Neither calculated nor measured, every value below is a machine-learned model's estimate of what the named method would find. Some random noise has been added.

The entry for the Au(001)/baddeleyite-structured HfO₂(111) stack with 12.3 atoms of S per square nanometre between the layers (remark: this method failed a lab check: a work of adhesion's change between two substrates) records the estimated r2SCAN+rVV10 impurity-modified work of separation as 0.8 J m-2.
Next is one Pd atom in an interstitial position at the boundary between SiGe(110) and a film of Pt (remark: an idealized interface), where estimated DFT (r2SCAN) puts the interface segregation energy (lowest-energy interface site minus semiconductor bulk site) at about -1.8 eV.
System: Ru(0001) deposited over H at an areal density of 5.7 nm^-2 on β-silicon nitride-structured Si₃N₄(101̄0) (remark: not checked against measurements); functional: estimated DFT (r2SCAN); relaxed work of separation (cost per unit area of detaching the film, with the impurity on the more favourable face): 1.2 J m-2.
For the segregation energy (energy change on moving the dopant from inside the semiconductor to its most stable interface site) for Ti₃Ga on Si(111) with an interstitial Ta atom at the interface (remark: an idealized interface), the estimated DFT (r2SCAN) value is -3.73 eV.
The entry for the Mo–Sc complex (Mo_i–Sc_i) in cubic boron arsenide records the estimated hybrid DFT (HSE06) binding energy (positive if bound) for neutral pair from neutral constituents as about 1.56 eV.
Q: What is the estimated hybrid DFT (HSE06) binding energy (positive if they attract) (between neutral defects) for a complex of an interstitial Ru atom and Ta on a lattice site ($\mathrm{Ru_{i}}$–$\mathrm{Ta_{Ge}}$) in Ge? A: 2.0 eV.
Result for the Hf_Ge–B_Si center in zinc blende Si₀.₅Ge₀.₅ (ordered alloy structure), estimated hybrid DFT (HSE06) level, binding energy of the complex for neutral pair from neutral constituents (energy released on pairing): 0.44 eV.
In estimated hybrid DFT (HSE06), the association energy for neutral defects (positive if bound) associated with the $\mathrm{Fe_{i}}$–$\mathrm{Sb_{C}}$ pair in 4H-SiC (P6$_3$mc) is 0.4 eV.
Q: What is the estimated hybrid DFT (HSE06) pairing energy (neutral defects, energy released on pairing) for the Br_Si–Na_Si pair in Si? A: 3.5 eV.
Applied to an interface holding a sheet density of 1.2e15 Mg atoms per cm² between Pd(001) and Sr-terminated SrSnO₃(010) (remark: this method failed a lab check: a work of adhesion's change between two substrates), estimated r2SCAN+rVV10 gives the relaxed film-substrate work of separation as about 1.4 J m-2.
The estimated hybrid DFT (HSE06) number for the binding energy (positive if they attract) (between neutral defects) of a Liᵢ-Zrᵢ pair in cubic BAs (F-43m) is 1.1 eV.
The interstitial-to-cluster binding energy that estimated hybrid DFT (HSE06) assigns to the complex formed when one Li atom in an interstitial position joins the vacancy-dopant cluster GaV in α-germanium (remark: all defects neutral) is about 1.8 eV.
This section concerns one Ag atom in an interstitial position at the buried interface of amorphous Hf₀.₉Si₀.₁O₁.₄₅N₀.₃₆-covered SiGe(001) (remark: an idealized interface; a learned potential made the glass), whose interfacial dopant segregation energy in estimated DFT (r2SCAN) is -1.4 eV.
Estimated hybrid DFT (HSE06) predicts the defect binding energy (pair and separate parts all uncharged, positive means bound) for an extra F atom on the monolayer as a nearest neighbour of Ga substituting for W in ML WS₂ to be 1.9 eV.
The estimated DFT (r2SCAN) result for the separation energy per unit area (after relaxation, impurity kept on the side that minimizes the energy) of AgMg(110)/baddeleyite-structured ZrO₂(111) with 12.1 atoms/nm² of F between film and substrate (remark: not checked against measurements) is 1.3 J m-2.
Note that the estimated DFT (r2SCAN) segregation energy (energy change on moving the dopant from inside the semiconductor to its most stable interface site) for In substituting for Si at an interface site in the WGe₂ (MoSi2 type)/Si(001) stack (remark: an idealized interface) is -1.3 eV.
As for Pt(001) on Sr-terminated SrHfO₃(101) with 6.0 atoms/nm² of B between them (remark: not checked against measurements), the relaxed work of adhesion with estimated DFT (r2SCAN) comes out at 2.2 J m-2.
